K6Ge2O7 [P21/c, #14]
functional: ML-r2SCAN meta-GGA
CBM effective mass: 0.46 m_e

Mo3CaSr4O12 [Immm, #71]
functional: ML-r²SCAN+U
CBM effective mass: 1.14 m_e

TcAgLiF6 [P-31c, #163]
functional: ML-r2SCAN meta-GGA
CBM effective mass: 23.0 m_e

CoOF3 [C2/m, #12]
functional: ML-r²SCAN+U
CBM effective mass: 19.9 m_e

In3Tl12AlSe16 [C2/m, #12]
functional: ML-r²SCAN+rVV10
CBM effective mass: 0.42 m_e

NaSnSbS4 [Imma]
functional: ML-r²SCAN+rVV10
CBM effective mass: 0.42 m_e

SnK2GeBr6 [R3, #146]
functional: ML-r²SCAN+rVV10
CBM effective mass: 0.63 m_e

C14H11F2N3S [P-1, #2]
functional: ML-r²SCAN+rVV10
CBM effective mass: 6.7 m_e